Estimated by a model fitted to DFT

With ML-estimated r2SCAN+rVV10, we obtain for Y (0001) bonded to ZrO2-terminated BaZrO3 (001) (remark: this method failed a lab check: a work of adhesion's change between two substrates) an ideal work of separation of 1.66 J m-2.

Calculations on MgCu2-type ScNi2 (111) grown on full-Heusler Co2FeAl (100) with ML-estimated r2SCAN+rVV10 yield an ideal work of separation of 3.99 J m-2.